Surrogate-model predictions for possibly hypothetical materials:

| Compound | Space group | Theory | Remark | top zone-centre optical mode [cm-1] |
|---|---|---|---|---|
| hexagonal KScMo₁₂S₂₆ | No. 174 | ML-DFT (r2SCAN) | without LO-TO splitting | 454 |